1. BiLuMoO6(10-12) in P-31c, No. 163, from the bulk band edges: ML-DFT-r2SCAN electron affinity (EA) 5.12 eV
2. F4FeK in P4/nmm, No. 129: ML-r2SCAN+U shifted to the HSE06 gap refractive index perpendicular to the c axis at 589 nm 1.51